Calculated results with some random noise added

Calculations on Zr at a site normally held by Hf as a nearest neighbour of S on the O sublattice in monoclinic HfO2 with approximate HSE06 yield a binding energy for all-neutral constituents of -0.07 eV.
Calculations on C on Ga's site next to O on N's site in hexagonal GaN with approximate HSE06 yield a location of ε(+2/+1) above the valence band edge of 2.06 eV.
With approximate HSE06, we obtain for a complex of interstitial F and a F_i interstitial in InGaZnO4 in P2/m (an ordered alloy) (remark: F_i can rearrange into a lower defect) a binding energy of the 0 complex of 2.69 eV.
With approximate HSE06, we obtain for the first-neighbour pair formed by Si substituting for Y and substitutional Al on the Y site in bixbyite Y2O3 a binding energy (attraction positive) for Al_Y(0) + Si_Y(-1) → Al_Y–Si_Y(-1) of 0.85 eV.
Calculations on a V_Si vacancy beside a N_C substitution in 4H-SiC with approximate HSE06 (remark: N_C–v_Si can rearrange into a lower defect) yield a E(-1/-2) − E_VBM of 2.61 eV.
With approximate HSE06, we obtain for Ti on Al's site next to Zr on Al's site in α-Al2O3 an energy released by the reaction Ti_Al(0) + Zr_Al(+1) → Ti_Al–Zr_Al(+1) of 0.72 eV.
With approximate r2SCAN, we obtain for C_i(+4) in β-Ga2O3 a migration barrier (along [0 1 0]) of 1.54 eV.
Calculations on a single N vacancy and Si at a site normally held by Al side by side in wurtzite AlN in P63mc with approximate HSE06 yield a defect-pair binding energy for Si_Al(-1) + v_N(-2) → Si_Al–v_N(-3) of 3.11 eV.